# A fitted model's guesses (not calculations)

When the Ba₂BiInS₅(4 1 1) surface in #62 (from the bulk band edges) is calculated with ML-r2SCAN+rVV10, the IP is 5.45 eV. We ran ML-r2SCAN+rVV10 on the Mg₂ZnTe₃(5 1 1) surface in #9 (from the bulk band edges) and found that its IP is 5.88 eV. When the (10-1) surface of C4H2N2NiO5S in P21 (from the bulk band edges) is calculated with ML-HSE, the IP is 7.26 eV. When the CaMo₂O₄(0 0 1) surface in #141 (from the bulk band edges) is calculated with ML-HSE, the IP is 4.33 eV. We ran ML-HSE on the (110) surface of MoCr2S6 in C2/c (from the bulk band edges) and found that its IP is 6.10 eV. When the Sn₂GdCrO₆(1 0 1̄) surface in #14 (from the bulk band edges) is calculated with ML-r²SCAN, the IP is 4.92 eV. We ran ML-r²SCAN on the LuY₃O₆(213̄4) surface in #148 (from the bulk band edges) and found that its IP is 5.32 eV. We ran ML-HSE on the (001) surface of SrLi2SiSe4 in I-42m (from the bulk band edges) and found that its IP is 5.66 eV. We ran ML-r²SCAN on a (1 1 0) slab of tin(IV) sulfide (SnS₂) in #122 (from the bulk band edges) and found that its IP is 6.71 eV. When the Rb₂NaAsO₄(0 1 1) surface in #11 (from the bulk band edges) is calculated with ML-r²SCAN, the IP is 4.62 eV. When the Li₃AlGeO₅(2 1 0) surface in #33 (from the bulk band edges) is calculated with ML-HSE, the IP is 7.78 eV. We ran ML-r2SCAN+U on the (0001) surface of BiH2C3N2O4 in P-31c (from the bulk band edges) and found that its IP is 6.33 eV. We ran ML-HSE on the BaTiN₂(1 0 0) surface in #129 (from the bulk band edges) and found that its IP is 3.39 eV. When the (11-20) surface of KLaTeSe in R3m (from the bulk band edges) is calculated with ML-r2SCAN+rVV10, the IP is 4.75 eV. We ran ML-HSE on the ScInNb₂O₈(101̄2) surface in #164 (from the bulk band edges) and found that its IP is 8.89 eV. We ran ML-HSE on the CaZnMnF₆(101̄0) surface in #163 (from the bulk band edges) and found that its IP is 6.85 eV.